Learned estimates of DFT results for possibly hypothetical materials (not first-principles results).

non-crystalline La0.42Al0.31Ge0.27O1.635 / ML-r²SCAN (remark: a learned potential made the glass) / estimated gap with tail states 4.09 eV
MnPt5Sn (P4/mmm, No. 123), (312) slab / ML-r²SCAN / work function 4.85 eV
single-layer PdSe2 supported on Cu(111) / ML-r2SCAN+rVV10 / unrelaxed work of separation 1.87 J/m²
Ti3O3N2 (Cm, No. 8), interstitial H atom / ML-HSE (remark: further charges may be stable) / transition level above valence band (+1/0) 2.92 eV
non-crystalline Si0.49B0.32Bi0.19OxNy (N/(N+O) = 0.08) / ML-r2SCAN+rVV10 (remark: a learned potential made the glass) / density 3.56 g/cm³
RbNa2PO4 (I-42m, No. 121) / ML-HSE / estimated band gap 6.03 eV
Eu(NH3)2Cl2 (C2/m) / ML-r2SCAN+rVV10 / mean electron effective mass 0.45 electron masses
β-(InxGa1−x)2O3 (x = 0.25)/β-(AlxGa1−x)2O3 (x = 0.375) grown on β-Al0.25In0.25Ga1.5O3(010) / an ML model of a dielectric-dependent hybrid + spin-orbit coupling (remark: this method failed a lab check) / electron barrier from the first layer into the second 1.18 eV
monoclinic Nb2O5(100) grown on tetragonal La2O2Te(103), lattice match 2 / ML-r2SCAN+rVV10 (remark: this method failed a lab check) / work of separation 1.10 J/m²
KAuPSe2S (C2/m, No. 12) / ML-r2SCAN and r2SCAN+rVV10 / electronic permittivity 5.78
non-crystalline Si0.71Ti0.21Ge0.08O2 / ML-r2SCAN+rVV10 (remark: a learned potential made the glass) / Young's modulus 61 GPa
single-layer MoSSe (S side down) supported on Ni(111) / ML-r2SCAN+rVV10 with HSE06 band edges (remark: this method failed a lab check) / electron barrier 0.66 eV
BaPbP2O7 (Pnma, No. 62) / ML-r²SCAN / estimated band gap 5.06 eV
Ba3Cu2Fe2O5Se2 (I4/mmm, No. 139) / ML-r²SCAN / mean electron effective mass 18.8 electron masses
PdBi2/ZnO(0001) Schottky junction / ML-r2SCAN with HSE06 band edges (remark: this method failed a lab check) / electron barrier -0.48 eV
Mg2TaN3 (C2/c, No. 15), (001) slab / ML-r²SCAN / surface energy 1.36 J/m²
aluminum monosulfide (P-6m2, No. 187), Al monovacancy / ML-r2SCAN+rVV10 with HSE06 band edges (remark: further charges may be stable) / transition level above valence band (0/-1) 0.55 eV
Im-3m Mo(110) on Pna21 MgSiN2(010), fit 2 / ML-r2SCAN+rVV10 (remark: this method failed a lab check) / work of separation 2.53 J/m²
La3GeSe3Cl3O11 (P2_12_12_1, No. 19), at 300 K / ML-r²SCAN / isotopically pure lattice thermal conductivity 0.86 W/(m K)
SrAc2S3O13 (Pnma, No. 62), neutral Sr monovacancy, Sr-rich / ML-r²SCAN / formation energy 12.01 eV
CrP2Se6 (Fdd2, No. 43), (110) slab / ML-r²SCAN / ionization potential 5.67 eV
LaScSe3 (Pnma, No. 62) / ML-DD-r2SCANH with spin-orbit coupling / estimated band gap 1.60 eV
single-layer PtSe2 supported on IrO2(110) / ML-r2SCAN+rVV10 / unrelaxed work of separation 0.77 J/m²
La7YAl4Co4O24 (P1, No. 1) / ML-r²SCAN / bulk modulus 198 GPa